Estimates for ideal, clean interfaces

CaGa2As2(10-14) [R-3m] grown on Y2SiO5(11-1) [C2/c]; ML-estimated r2SCAN+rVV10; ideal work of separation (W_sep): 1.25 J/m²
P63/mmc TiSe(10-10) on Fm-3m Ir(100); ML-estimated r2SCAN+rVV10; ideal work of separation (W_sep): 3.62 J/m²
LaSb5O12(10-14) [R-3m] grown on AlGaAs2(100) [P-4m2] [zincblende (110)]; ML-estimated r2SCAN+rVV10; ideal work of separation (W_sep): 1.63 J/m²
DyH2(111) [Fm-3m] grown on BiI3(0001) [R-3]; ML-estimated r2SCAN+rVV10 (remark: this method failed a lab check: work of separation); ideal work of separation (W_sep): 0.72 J/m²
Fm-3m Ac(100) on Cmcm ZrSi(010); ML-estimated r2SCAN+rVV10; ideal work of separation (W_sep): 1.98 J/m²
Zr5Al3C(10-10) [P6_3/mcm] grown on Mo3Te4(11-20) [R-3]; ML-estimated r2SCAN+rVV10; ideal work of separation (W_sep): 1.71 J/m²
Cr3Si(111) [Pm-3n] grown on Bi2Ir2O7(111) [Fd-3m]; ML-estimated r2SCAN+rVV10; ideal work of separation (W_sep): 4.14 J/m²
Sb2Se3(100) [Pnma] grown on Mg2GeO4(110) [Fd-3m]; ML-estimated r2SCAN+rVV10; ideal work of separation (W_sep): 0.68 J/m²